CuBS₂(110)/Bi₂Te₂Se(0001) stack | ML-r2SCAN+rVV10 (remark: this method failed a lab check) | work of separation 0.2 J/m²
AgGaSe₂(101)/FeSi(100) stack | ML-r2SCAN+rVV10 (remark: this method failed a lab check) | work of separation 1.6 J/m²
Sr₃SiO₅(110)/Sr₃P₂O₈(0001) stack | ML-r2SCAN+rVV10 (remark: this method failed a lab check) | work of separation 1.2 J/m²
Pnma Li3PO4(100) on F-43m YPtSb(110) | ML-r2SCAN+rVV10 (remark: this method failed a lab check) | work of separation 0.8 J/m²